crystal; symmetry; system; theory; result
KMo(AsO4)2; C2/m; -; ML-r2SCAN+U; estimated band gap 1.53 eV
BeF2; Cmce; (110) surface; ML-r2SCAN+rVV10; ionization energy 10.04 eV
Lu3Se4; Cmmm; -; ML-r²SCAN; phonon-limited resistivity at 300 K 27.7 μΩ cm
Li3Ag3Sn(10-11); P63/m; -; ML-r2SCAN+rVV10; work function 3.42 eV